Estimates for ideal, clean interfaces

P212121 Ag2SiO3(001) covered by P63/mmc Nb2AlC(0001); estimated r2SCAN+rVV10 (remark: this method failed a lab check: work of separation); ideal work of separation (W_sep) 3.61 J m-2
Ba(110) on LiYF4(101) (scheelite structure); estimated r2SCAN+rVV10 (remark: this method failed a lab check: a work of adhesion's change between two substrates); separation work 0.52 J m-2
R-3m NaYS2(10-14) covered by I4/mmm Pt2Si(100); estimated r2SCAN+rVV10 (remark: this method failed a lab check: work of separation); ideal work of separation (W_sep) 0.97 J m-2
Pnnm FeAs2(101) covered by Fd-3m ZnCr2O4(100); estimated r2SCAN+rVV10; ideal work of separation (W_sep) 1.66 J m-2
P42/mnm CrO2(100) covered by Fm-3m Rh(110); estimated r2SCAN+rVV10; ideal work of separation (W_sep) 2.24 J m-2
Ga(010)/polar orthorhombic hafnia-structured ZrO2(210) interface; estimated r2SCAN+rVV10 (remark: this method failed a lab check: a work of adhesion's change between two substrates); separation work 0.84 J m-2
P-3m1 CaMg2Bi2(0001) covered by Fddd RuAl2(001); estimated r2SCAN+rVV10; ideal work of separation (W_sep) 1.6 J m-2
P-6m2 WC(10-10) covered by Fm-3m Pd(100); estimated r2SCAN+rVV10; ideal work of separation (W_sep) 4.24 J m-2